{"formula": "Cu2MgGeTe4", "sg": "I-42m", "case": "Zn on Cu's site", "xc": "ML-HSE06 hybrid DFT", "remark": "further charges may be stable", "(0/+) charge transition level above the VBM [eV]": 0.9}
{"formula": "ZrLi2GeS4", "sg": "P2/m", "xc": "ML-HSE06 hybrid DFT", "estimated Eg [eV]": 0.6}